These calculated values have been blurred a little, so none is exact

Calculations on Nb on Hf's site next to Si on Hf's site in monoclinic HfO2 (P21/c) with approximate HSE yield an association energy (positive means attraction) for (Nb_{Hf}–Si_{Hf})′ formed from Nb_{Hf}′ + Si_{Hf}^{×} of 0.14 eV.